Rough figures, taken from calculations and perturbed at random

When the lithium-vacancy pair (LiZn–VIn) in indium gallium zinc oxide InGaZnO4 in P2/m, No. 10 (chemically ordered alloy) is calculated with approximate HSE06 hybrid DFT (remark: Li_Zn–v_In(-4) may not be converged; Li_Zn–v_In can rearrange into a lower defect), the E(3−/4−) - E_VBM is 2.2 eV.

We ran approximate HSE06 hybrid DFT on the indium-tin pair (InZn–SnZn) in wurtzite ZnO and found that its pair binding energy (positive if bound) for (In_Zn-Sn_Zn)•• formed from In_Zn• + Sn_Zn• is -0.38 eV.

When the aluminum-titanium pair (AlSi–TiSi) in β-Si3N4 is calculated with approximate HSE06 hybrid DFT, the pair binding energy (positive if bound) for (Al_Si-Ti_Si)× formed from Al_Si× + Ti_Si× is 0.06 eV.

We ran approximate HSE06 hybrid DFT on the carbon-carbon pair (CB–CB) in c-BN (remark: some electrons of C_B–C_B(-4) may be the host's own; C_B–C_B(-4) may not be converged) and found that its E_CBM - E(0/4−) is 0.06 eV.

We ran approximate HSE06 hybrid DFT on Y on Zr's site next to a vacancy of O in HfZrO4 in Pc (an ordered alloy) and found that its E(2+/+) - E_VBM is 0.14 eV.

When the lanthanum-titanium pair (LaAl–TiAl) in α-Al2O3 in R-3c, No. 167 is calculated with approximate HSE06 hybrid DFT, the pair binding energy (positive if bound) for (La_Al-Ti_Al)′′ formed from La_Al× + Ti_Al′ + e⁻ is 0.16 eV.

We ran approximate HSE06 hybrid DFT on the lutetium-yttrium pair (LuHf–YHf) in monoclinic HfO2 and found that its pair binding energy (positive if bound) for Fermi energy at mid-gap is -0.06 eV.

When the silicon-silicon pair (SiAl–SiAl) in w-AlN is calculated with approximate HSE06 hybrid DFT, the pair binding energy (positive if bound) for Fermi energy at mid-gap is -1.14 eV.